Surrogate-model predictions

Cmce Ga(100) on Cmmm BiTi8O7(010) was studied in estimated r2SCAN+rVV10, where its interfacial work of separation equals 1.43 J/m². Within estimated r2SCAN+rVV10, P-3m1 Nd2O3(01-11) on P42/mnm MgH2(100) is found to have an interfacial work of separation of 1.01 J/m². the tetragonal Y2BiO2(103)/β-WP2(111) interface was studied in estimated r2SCAN+rVV10, where its interfacial work of separation equals 1.54 J/m². Within estimated r2SCAN+rVV10, AgMg(110) on Ni2Si(101) (Co2Si structure) (remark: this method has passed no lab check, and failed one on pairs that react) is found to have an interfacial work of separation of 2.58 J/m². Imma BaAg2(112) on P6/mmm TaB2(10-11) was studied in estimated r2SCAN+rVV10, where its interfacial work of separation equals 1.74 J/m². the NaCl-type NaH(100)/tetragonal MgF2(100) interface was studied in estimated r2SCAN+rVV10, where its interfacial work of separation equals 0.29 J/m². Within estimated r2SCAN+rVV10, the rhombohedral LaCuO2(01-12)/monoclinic AlNbO4(001) interface is found to have an interfacial work of separation of 1.32 J/m². Within estimated r2SCAN+rVV10, the monoclinic CuAl(10-1)/orthorhombic Si2N2O(110) interface (remark: this method failed a lab check: work of separation) is found to have an interfacial work of separation of 1.86 J/m². the cubic YPt3(100)/cubic TiNiSn(110) interface was studied in estimated r2SCAN+rVV10 (remark: this method failed a lab check: work of separation), where its interfacial work of separation equals 4.2 J/m². Within estimated r2SCAN+rVV10, P63/mmc TiSe(10-10) on Cmmm CdUO4(010) (remark: this method failed a lab check: work of separation) is found to have an interfacial work of separation of 1.53 J/m². the hexagonal Zr(10-11)/trigonal CaMg2N2(0001) interface was studied in estimated r2SCAN+rVV10 (remark: this method failed a lab check: work of separation), where its interfacial work of separation equals 1.86 J/m². Within estimated r2SCAN+rVV10, a Pt(001) coating on YF3(111) (remark: this method failed a lab check: a work of adhesion's change between two substrates) is found to have an interfacial work of separation of 0.6 J/m². the hexagonal WB2(10-12)/orthorhombic BiTi8O7(010) interface was studied in estimated r2SCAN+rVV10, where its interfacial work of separation equals 2.49 J/m². Within estimated r2SCAN+rVV10, the cubic Laves phase HfMo2(111)/cubic Li2AgSb(110) interface (remark: this method failed a lab check: work of separation) is found to have an interfacial work of separation of 2.55 J/m². the cubic PtSn2(110)/tetragonal ZnSiAs2(110) interface was studied in estimated r2SCAN+rVV10 (remark: this method failed a lab check: work of separation), where its interfacial work of separation equals 0.93 J/m². the tetragonal Pd4S(100)/L12 Ni3Si(110) interface was studied in estimated r2SCAN+rVV10, where its interfacial work of separation equals 4.11 J/m². Within estimated r2SCAN+rVV10, I-4 Ni3P(110) on P4/nmm TaMoN(001) is found to have an interfacial work of separation of 2.24 J/m². the tetragonal Ta4N5(001)/cubic RbBr(100) interface was studied in estimated r2SCAN+rVV10 (remark: this method failed a lab check: work of separation), where its interfacial work of separation equals 0.59 J/m². Within estimated r2SCAN+rVV10, the orthorhombic Ti9Se2(010)/orthorhombic MgGeN2(100) interface (remark: this method failed a lab check: work of separation) is found to have an interfacial work of separation of 2.21 J/m². the cubic ZnS(110)/orthorhombic Ca2Ga2O5(010) interface was studied in estimated r2SCAN+rVV10, where its interfacial work of separation equals 1.3 J/m². P63/mmc MoS2(0001) on F-43m SiC(111)B was studied in estimated r2SCAN+rVV10, where its interfacial work of separation equals 0.71 J/m². C2/m NbAs2(001) on Pnma SrY2O4(101) was studied in estimated r2SCAN+rVV10 (remark: this method failed a lab check: work of separation), where its interfacial work of separation equals 1.24 J/m². the hexagonal Ru(10-11)/trigonal NiTe2(0001) interface was studied in estimated r2SCAN+rVV10, where its interfacial work of separation equals 2.45 J/m². the orthorhombic ScGe2(010)/hexagonal Zr(0001) interface was studied in estimated r2SCAN+rVV10, where its interfacial work of separation equals 4.22 J/m².